Surrogate-model predictions

With surrogate r2SCAN+rVV10, we obtain for a zirconium ditelluride (0001) (P-3m1)/strontium fluoride (111) (Fm-3m) junction (remark: this method failed a lab check: work of separation) an ideal work of separation of 0.27 J/m².
Calculations on Fm-3m Au(111) on Fm-3m Co2FeSi(111) with surrogate r2SCAN+rVV10 yield an ideal work of separation of 3.29 J/m².
With surrogate r2SCAN+rVV10, we obtain for a MnIr(110) (P4/mmm)/ScPt(111) (Pm-3m) junction an ideal work of separation of 3.72 J/m².
With surrogate r2SCAN+rVV10, we obtain for a TmAu(111) (Pm-3m)/boron nitride (0001) (P63/mmc) junction (remark: this method failed a lab check: work of separation) an ideal work of separation of 0.63 J/m².